Estimates, from a fitted model

# ML-estimated band gap [eV]; ML-estimated characteristic Debye temperature [K]; ML-estimated static dielectric constant; ML-estimated highest phonon frequency [cm⁻¹]; ML-estimated mean atomic volume [Å³]
BrCrGd8Te13, 0.67 196 23.0 190 29.4
Rb2CdSe1.88Mo0.12O6, 4.4 256 8.9 810 17.27
EuInO3 [Pnma], 3.0 408 18.6 610 13.20
TaI5 (tantalum(V) iodide), 1.3 99.3 7.6 210 38.6
Rb0.9Tl0.1Cl, 6.2 158 6.0 140 36.1
Pr6H4Pt6O23, 2.0 341 15.2 1500 12.23
HBaBrO, 5.8 184 8.9 2400 21.0
RbSmSnSe4, 1.9 161 11.3 240 31.6
InSbSe4, 1.2 173 28.2 250 26.5
Ca3F3BiS3, 1.8 316 22.9 400 19.20
Ce2CuRbSe4, 1.6 193 12.5 210 28.3
CsMgSe3Y, 2.9 191 10.6 270 30.6
CdY0.25Pr0.75CuTe3, 1.0 184 18.6 180 28.4
AlMnOS, 2.3 426 11.5 630 14.61
Al0.1Pb0.9Te, 0.45 163 272 71 32.9
AsF3 (trifluoroarsine), 6.2 186 8.4 690 16.48
Cu2Hg2Se5Zr, 0.9 179 20.9 240 23.3
Na2In2SnS6, 2.6 200 9.7 380 25.5
NdS3Sb [Pnma], 1.5 250 30.0 330 23.8
O15Pr8Sb2, 3.4 337 19.2 630 16.01
Gd3Na3O12W2, 3.8 373 17.8 820 13.29
InBi0.1P0.9, 0.9 271 14.6 330 26.2
SBr2O, 3.4 122 4.81 990 27.2
In6PbS10, 1.8 240 28.9 340 22.4